# ML estimates for real and hypothetical materials (not simulated directly)

ML-r2SCAN+rVV10 run on ZnCdBaAs2 (Cmme) (remark: without LO-TO splitting) finished: top optical phonon = 222 cm-1
ML-r2SCAN+rVV10 run on SiSeO3·H2O (P21/c) (remark: without LO-TO splitting) finished: top optical phonon = 3536 cm-1
ML-DFT-r2SCAN run on HfY2CaSe6 (C2/c) (remark: without LO-TO splitting) finished: top optical phonon = 237 cm-1
ML-DFT-r2SCAN run on CaZr(SO4)3 (P-1) (remark: without LO-TO splitting) finished: top optical phonon = 1318 cm-1
ML-r2SCAN+rVV10 run on DyAgS2 (R-3m) (remark: without LO-TO splitting) finished: top optical phonon = 312 cm-1
ML-HSEsol run on Na6Np2MoO11 (Cmmm) (remark: without LO-TO splitting) finished: top optical phonon = 815 cm-1
ML-r2SCAN+rVV10 run on Hg2CdZn4MgS8 (C2/m) (remark: without LO-TO splitting) finished: top optical phonon = 368 cm-1
ML-r2SCAN+rVV10 run on Os2CuRb2Fr4Cl19 (Cm) (remark: without LO-TO splitting) finished: top optical phonon = 373 cm-1
ML-r2SCAN+rVV10 run on SbP (antimony phosphide) (R3m) (remark: without LO-TO splitting) finished: top optical phonon = 297 cm-1
ML-r2SCANh run on SnCa3Ba3O8 (Cmm2) (remark: without LO-TO splitting) finished: top optical phonon = 603 cm-1
ML-DFT-r2SCAN run on RhGaMg2O5 (P21) (remark: without LO-TO splitting) finished: top optical phonon = 676 cm-1
ML-DFT-r2SCAN run on CsScP4O12 (P21) (remark: without LO-TO splitting) finished: top optical phonon = 1326 cm-1
ML-DFT-HSE06 run on Zr6SiGeO16 (P21/m) (remark: without LO-TO splitting) finished: top optical phonon = 929 cm-1
ML-PBEsol+U run on PtPdF4 (P21/c) (remark: without LO-TO splitting) finished: top optical phonon = 536 cm-1
ML-r2SCAN+U run on CrAlLa2S6 (C2/m) (remark: without LO-TO splitting) finished: top optical phonon = 399 cm-1
ML-r2SCAN0 run on PdAs2O4 (I-42d) (remark: without LO-TO splitting) finished: top optical phonon = 852 cm-1